Predictions of a model fitted to DFT for known or invented materials (not first-principles results).

We ran ML-r²SCAN+rVV10 with HSE06 band edges on the ML WSSe (S side down)/Ag(100) interface (remark: this method failed a lab check) and found that its Schottky barrier to the conduction band is 0.39 eV.

We ran ML-r²SCAN+rVV10 with HSE06 band edges on the ML PbI2/Pd(100) interface (remark: this method failed a lab check) and found that its Schottky barrier to the conduction band is 1.00 eV.

When monolayer MoSe2 on Ni(110) is calculated with ML-r²SCAN+rVV10 with HSE06 band edges (remark: this method failed a lab check), the Schottky barrier to the conduction band is 0.78 eV.

When monolayer SnS2 on VSe2 is calculated with ML-r²SCAN+rVV10 with HSE06 band edges (remark: this method failed a lab check), the Schottky barrier to the conduction band is 0.35 eV.

When the ML ZrS2/TiTe2 interface is calculated with ML-r²SCAN+rVV10 with HSE06 band edges (remark: this method failed a lab check), the Schottky barrier to the conduction band is 0.28 eV.

We ran ML-r²SCAN+rVV10 with HSE06 band edges on monolayer GaS on Ta2Se (remark: this method failed a lab check) and found that its Schottky barrier to the conduction band is 0.37 eV.

We ran ML-r²SCAN+rVV10 with HSE06 band edges on the ML Bi2Se3/Sb(01-12) interface (remark: this method failed a lab check) and found that its Schottky barrier to the conduction band is -0.73 eV.

We ran ML-r²SCAN+rVV10 with HSE06 band edges on the ML SnO/TiSe2 interface (remark: this method failed a lab check) and found that its Schottky barrier to the conduction band is 3.02 eV.

When monolayer PtTe2 on Cd(10-10) is calculated with ML-r²SCAN+rVV10 with HSE06 band edges (remark: this method failed a lab check), the Schottky barrier to the conduction band is 0.66 eV.

When monolayer phosphorene on Ca2N is calculated with ML-r²SCAN+rVV10 with HSE06 band edges (remark: this method failed a lab check), the Schottky barrier to the conduction band is 0.34 eV.

We ran ML-r²SCAN+rVV10 with HSE06 band edges on monolayer MoSe2 on AuAl2(111) (remark: this method failed a lab check) and found that its Schottky barrier to the conduction band is 0.64 eV.

When the ML MoTe2/Mo(110) interface is calculated with ML-r²SCAN+rVV10 with HSE06 band edges (remark: this method failed a lab check), the Schottky barrier to the conduction band is 0.65 eV.

We ran ML-r²SCAN+rVV10 with HSE06 band edges on the ML GeS/Ga(010) interface (remark: this method failed a lab check) and found that its Schottky barrier to the conduction band is 1.03 eV.

When the ML ZrS3/Cu(100) interface is calculated with ML-r²SCAN+rVV10 with HSE06 band edges (remark: this method failed a lab check), the Schottky barrier to the conduction band is 0.25 eV.

We ran ML-r²SCAN+rVV10 with HSE06 band edges on the ML PbI2/Ru(10-10) interface (remark: this method failed a lab check) and found that its Schottky barrier to the conduction band is 0.20 eV.

When the ML MoTe2/Rh(111) interface is calculated with ML-r²SCAN+rVV10 with HSE06 band edges (remark: this method failed a lab check), the Schottky barrier to the conduction band is 0.81 eV.